Estimates for ideal, clean interfaces

trigonal Ta2C(01-11) on tetragonal ScVO4(110)
functional: estimated r²SCAN+rVV10
remark: this method failed a lab check: work of separation
work of separation: 1.94 J/m²

hexagonal SrAg5(0001) on cubic Au(100)
functional: estimated r²SCAN+rVV10
work of separation: 2.61 J/m²

W(100) (Im-3m) on tetragonal CoGa3(001)
functional: estimated r²SCAN+rVV10
work of separation: 4.59 J/m²

P6/mmm YCu5(0001) on P-3m1 Sb2Te(0001)
functional: estimated r²SCAN+rVV10
work of separation: 1.45 J/m²

Fm-3m Rb2O(110) on I41/a CaZnF4(101)
functional: estimated r²SCAN+rVV10
work of separation: 1.24 J/m²

tetragonal SrGa4(101) on cubic BN(110)
functional: estimated r²SCAN+rVV10
remark: this method failed a lab check: work of separation
work of separation: 0.96 J/m²

P63/mmc PdTe(10-11) on Fm-3m Na2S(111)
functional: estimated r²SCAN+rVV10
remark: this method failed a lab check: work of separation
work of separation: 0.54 J/m²

Pmmn TaNi3(001) on P-3m1 SrZn2P2(10-11)
functional: estimated r²SCAN+rVV10
remark: this method failed a lab check: work of separation
work of separation: 1.88 J/m²

orthorhombic YScO3(001) on cubic ZnAl2O4(110)
functional: estimated r²SCAN+rVV10
work of separation: 2.82 J/m²

cubic Nb3Ge(110) on orthorhombic Cu3Al(100)
functional: estimated r²SCAN+rVV10
work of separation: 3.54 J/m²

orthorhombic Cu2SnTe3(010) on orthorhombic SrGa2Te4(010)
functional: estimated r²SCAN+rVV10
remark: this method failed a lab check: work of separation
work of separation: 0.41 J/m²

cubic Ca(110) on cubic ThRh3(110)
functional: estimated r²SCAN+rVV10
work of separation: 3.4 J/m²

Cmcm Hf3AlN(010) on Pm-3m FeRh(100)
functional: estimated r²SCAN+rVV10
work of separation: 4.18 J/m²

cubic BaMoO3(100) on monoclinic CuAl(001)
functional: estimated r²SCAN+rVV10
work of separation: 2.67 J/m²

cubic V3Sn(111) on rhombohedral NaYS2(0001)
functional: estimated r²SCAN+rVV10
remark: this method failed a lab check: work of separation
work of separation: 1.08 J/m²

Pnma Nb2C(100) on I4/m CsAgO(110)
functional: estimated r²SCAN+rVV10
remark: this method failed a lab check: work of separation
work of separation: 2.25 J/m²

rhombohedral GeSb2Te4(0001) on cubic AlSb(111)B
functional: estimated r²SCAN+rVV10
work of separation: 0.48 J/m²

tetragonal TiGa3(112) on cubic PtAl(110)
functional: estimated r²SCAN+rVV10
work of separation: 2.7 J/m²

monoclinic LiTa3O8(110) on cubic SrF2(111)
functional: estimated r²SCAN+rVV10
work of separation: 0.31 J/m²

cubic Rb2S(110) on cubic Dy2O3(110)
functional: estimated r²SCAN+rVV10
work of separation: 0.88 J/m²

cubic ZnSe(100) on rhombohedral NaLuS2(10-14)
functional: estimated r²SCAN+rVV10
work of separation: 0.88 J/m²

cubic NdMg2(111) on cubic PrB6(111)
functional: estimated r²SCAN+rVV10
work of separation: 2.37 J/m²

Fm-3m PtIn2(111) on P-3m1 Ni2In3(0001)
functional: estimated r²SCAN+rVV10
work of separation: 2.5 J/m²

hexagonal NiSb(0001) on hexagonal Cd(0001)
functional: estimated r²SCAN+rVV10
work of separation: 2.17 J/m²

Pna21 BiInO3(110) on Pm-3m K3OI(100)
functional: estimated r²SCAN+rVV10
work of separation: 1.32 J/m²

rhombohedral RbTbSe2(0001) on tetragonal ThSiO4(100)
functional: estimated r²SCAN+rVV10
work of separation: 0.27 J/m²

cubic Ir3Ge7(100) on tetragonal Bi2OS2(001)
functional: estimated r²SCAN+rVV10
remark: this method failed a lab check: work of separation
work of separation: 0.63 J/m²

La(001) on SiC(11−20) (4H structure)
functional: estimated r²SCAN+rVV10
remark: this method failed its lab check
work of separation: 2.86 J/m²

R-3m NaTmS2(0001) on C2/c YNbO4(010)
functional: estimated r²SCAN+rVV10
work of separation: 0.42 J/m²

tetragonal NbTe4(100) on cubic RuSi(110)
functional: estimated r²SCAN+rVV10
remark: this method failed a lab check: work of separation
work of separation: 1.34 J/m²

cubic TbZn(111) on hexagonal Ti5Si3(0001)
functional: estimated r²SCAN+rVV10
work of separation: 2.98 J/m²

trigonal Ni2In3(10-10) on cubic Mo(110)
functional: estimated r²SCAN+rVV10
work of separation: 3.42 J/m²